# Predictions of a model fitted to DFT

W$_{3}$Sn$_{3}$Cu$_{3}$In in Fmm2 by ML-DFT-r2SCAN => vibrational free energy F$_{vib}$ at T = 600 K -178 meV per atom
NbRhMg$_{2}$Se$_{6}$ in P2$_{1}$/c by ML-DFT-r2SCAN => vibrational free energy F$_{vib}$ at T = 600 K -159 meV per atom
Rb$_{2}$CuC$_{2}$O$_{6}$ in Fdd2 by ML-DFT-r2SCAN => vibrational free energy F$_{vib}$ at T = 600 K -46 meV per atom
VN in Fm-3m by ML-DFT-r2SCAN => vibrational free energy F$_{vib}$ at T = 600 K -33 meV per atom
RuCa$_{2}$H$_{6}$ in Fm-3m by ML-DFT-r2SCAN => vibrational free energy F$_{vib}$ at T = 600 K 75 meV per atom
SiTe$_{2}$ in I4/mcm by ML-DFT-r2SCAN => vibrational free energy F$_{vib}$ at T = 600 K -202 meV per atom
NiCl$_{2}$ in R-3m by ML-r²SCAN+U+rVV10 => vibrational free energy F$_{vib}$ at T = 600 K -129 meV per atom
Zn$_{2}$HgMg$_{2}$S$_{5}$ in I-4m2 by ML-r²SCAN+rVV10 => vibrational free energy F$_{vib}$ at T = 600 K -134 meV per atom
Er4Mn2Sb4As2O21 in P-1 by ML-DFT-r2SCAN => vibrational free energy F$_{vib}$ at T = 600 K -47 meV per atom
Ge$_{2}$CuSe$_{3}$ in P2$_{1}$/m by ML-r²SCAN+rVV10 => vibrational free energy F$_{vib}$ at T = 600 K -193 meV per atom
CuPrB$_{5}$O$_{10}$ in Ibam by ML-DFT-r2SCAN => vibrational free energy F$_{vib}$ at T = 600 K 33 meV per atom
ZrRhAlO$_{5}$ in Pc by ML-DFT-r2SCAN => vibrational free energy F$_{vib}$ at T = 600 K -15 meV per atom
Zn$_{2}$CaN$_{2}$ in P-3m1 by ML-DFT-r2SCAN => vibrational free energy F$_{vib}$ at T = 600 K -75 meV per atom
Al$_{6}$Ca$_{2}$BaS$_{12}$ in P4$_{1}$22 by ML-r²SCAN+rVV10 => vibrational free energy F$_{vib}$ at T = 600 K -100 meV per atom
GaIn$_{3}$P$_{6}$O$_{24}$ in P3m1 by ML-r²SCAN+U => vibrational free energy F$_{vib}$ at T = 600 K -23 meV per atom
K3Mg4NpZn2S10 in I-42d by ML-DFT-r2SCAN => vibrational free energy F$_{vib}$ at T = 600 K -140 meV per atom
Ga$_{3}$Al$_{3}$Na$_{2}$Cs$_{4}$F$_{24}$ in R-3m by ML-DFT-r2SCAN => vibrational free energy F$_{vib}$ at T = 600 K -94 meV per atom
Al$_{2}$BaTe$_{4}$ in P4/nbm by ML-DFT-r2SCAN => vibrational free energy F$_{vib}$ at T = 600 K -204 meV per atom
BaSb$_{3}$ in C2/m by ML-DFT-r2SCAN => vibrational free energy F$_{vib}$ at T = 600 K -247 meV per atom
VAs$_{2}$P$_{3}$Ir$_{2}$Rh in Pmn2$_{1}$ by ML-DFT-r2SCAN => vibrational free energy F$_{vib}$ at T = 600 K -107 meV per atom
Ba$_{3}$SrTe$_{4}$ in Cmmm by ML-r²SCAN+rVV10 => vibrational free energy F$_{vib}$ at T = 600 K -257 meV per atom
NaRbFrPH$_{2}$ in P3m1 by ML-r²SCAN+rVV10 => vibrational free energy F$_{vib}$ at T = 600 K -130 meV per atom
Sm2Hf2O7 in P-6m2 by ML-DFT-r2SCAN => vibrational free energy F$_{vib}$ at T = 600 K -69 meV per atom
AlGaCo in Imma by ML-DFT-r2SCAN => vibrational free energy F$_{vib}$ at T = 600 K -111 meV per atom